Estimated by a model fitted to DFT

HfO2 (Pca21), Se migration by the interstitial mechanism, polar orthorhombic, charge +2 | ML-estimated r2SCAN | migration barrier: 1.47 eV
Au (Fm-3m), Cu migration by the vacancy mechanism, fcc, on Au's site, paired with a vacancy of Au | surrogate r2SCAN | migration barrier: 0.52 eV
zirconium silicate (I41/amd), nitrogen hopping between interstitial positions, zircon-type, singly positive | ML-estimated HSE06 | migration barrier: 2.24 eV
gallium arsenide (F-43m), oxygen hopping between interstitial positions, zinc-blende, net charge 0 | ML-predicted HSE06 | migration barrier: 2.09 eV